# Approximate values from a learned model for real and hypothetical materials

According to ML-HSE06+SOC, Hg0.125Zn0.5Mg0.375S0.6875Se0.3125/In0.375Al0.625P0.9375Sb0.0625 on GaAs(001) (remark: this method failed a lab check) has a hole barrier from the first layer into the second of -0.98 eV.

At the ML-r2SCAN+rVV10 level, C16H16NO2Ru (P-1) shows an estimated band gap of 2.04 eV.

According to ML-r2SCAN+rVV10, the Cr(110)/single-layer HfS2 contact has a unrelaxed work of separation of 2.41 J/m².

According to ML-r²SCAN, the iron nickel germanide Fe48NiGe15 (Fmm2) has a plasma frequency of 3.66 eV.

According to ML-r2SCAN with HSE06 band edges, vanadium at the Zr position in zirconium oxide ZrO2 (Pbca) (remark: further charges may be stable) has a transition level above valence band (0/-1) of 2.90 eV.

According to ML-r2SCAN+rVV10, amorphous Sb32Ge20Se48 (remark: a learned potential made the glass) has a density of 5.14 g/cm³.

At the ML-HSE level, the platinum tin oxide Pt2SnO6 (P21/c) shows an estimated band gap of 2.29 eV.

According to ML-r²SCAN, the gold silicide Au3Si4 (P-6m2) has a bulk modulus of 114 GPa.

At the ML-r2SCAN with HSE06 band edges level, Sn at the Sb position (SnSb) in LaBa2SbO6 (R-3) (in the growth that favours it most) (remark: further charges may be stable) shows a formation energy with Fermi level in mid gap of -0.80 eV.

According to ML-r2SCAN+rVV10, the Ag(100)/single-layer ZrS3 contact has a unrelaxed work of separation of 0.77 J/m².

At the ML-r2SCAN with HSE06 band edges level, AlGaN2(10-10) with a Be2Fe overlayer (remark: this method failed a lab check) shows an electron barrier of 1.59 eV.

According to ML-r²SCAN, (SiO2)0.78(Nb2O5)0.146(Ta2O5)0.073 glass (remark: a learned potential made the glass) has a static dielectric constant of 7.11.

According to ML-r²SCAN, Cr9C7N2 (P-6m2) has a bulk modulus of 367 GPa.

According to ML-r2SCAN+rVV10 with HSE06 band edges, the TaN(110)/single-layer arsenene contact (remark: this method failed a lab check) has an electron barrier of 0.92 eV.

According to ML-r2SCAN with HSE06 band edges, Si(100) with a ScAs overlayer, with interfacial Er (remark: this method failed a lab check; 4f levels left out) has an electron barrier of 0.24 eV.

At the ML-r²SCAN level, CdSe(000-1) with a Pt5Ga3 overlayer shows an interface energy of 0.80 J/m².

According to ML-r²SCAN, Sr5Ba2B4Se13 (C2/m) has a shear modulus of 16.3 GPa.

At the ML-r²SCAN level, IrRh on amorphous ZrO2 (remark: a learned potential made the glass) shows a unrelaxed work of separation of 1.81 J/m².

According to ML-r2SCAN, quasi-harmonic to first order, Hf2Al3Co (P4332) has a mean linear thermal expansion at 300 K by r2SCAN of 8.7 10⁻⁶/K.

According to an ML model of a dielectric-dependent hybrid+SOC, the Ba0.5Pb0.5TiO3/BaZr0.75Sn0.25O3 heterojunction on a (001) Ba0.5Pb0.5ZrO3 substrate (remark: this method failed a lab check) has an electron barrier from the first layer into the second of 2.09 eV.

At the ML-r2SCAN+rVV10 level, Hf0.45Sc0.31Si0.24O0.866N0.653 glass (remark: a learned potential made the glass) shows a Young's modulus of 149 GPa.

According to ML-r2SCAN+rVV10 with HSE06 band edges, GaN(10-10) (P63mc) on CuGaSe2(101) (I-42d) has a valence offset (film less substrate) of -1.25 eV.

According to ML-r²SCAN, NaUVO6 (P21/c) has a bulk modulus of 41.7 GPa.

According to ML-r2SCAN+rVV10, P-AuBr (at 300 K) has an isotopically pure lattice thermal conductivity of 0.76 W/(m K).

According to ML-r²SCAN, a-ZrO2 with a Cu3Ta overlayer (remark: a learned potential made the glass) has a unrelaxed work of separation of 1.55 J/m².

At the ML-r²SCAN level, the (11-3) face of strontium scandium indium antimonide Sr3ScInSb4 (Cm) shows a surface energy of 0.53 J/m2.

At the ML-r2SCAN+rVV10 level, Al35Ge18Sb47 glass (at.%) (remark: a learned potential made the glass) shows a formation energy of -0.08 eV/atom.

At the ML-HSE level, the (21-31) face of nickel hafnium oxide Ni2Hf7O16 (R-3) (from the bulk band edges) shows an ionization energy of 7.50 eV.

At the ML-r2SCAN+rVV10 level, Pt3Bi3SnMgO13 (P21/m) shows a formation energy of -1.30 eV/atom.

At the ML-r2SCAN+U level, the lutetium manganese iron oxide LuMnFeO5 (Pbam) shows a mean electron effective mass of 2.35 m_e.

At the ML-r²SCAN level, arsenic in hexagonal close-packed cobalt at 900 K shows a free energy of segregation to grain boundaries of -0.48 eV.

According to ML-r²SCAN, amorphous Te45Al31Sn24 oxide (remark: a learned potential made the glass) has a static dielectric constant of 13.6.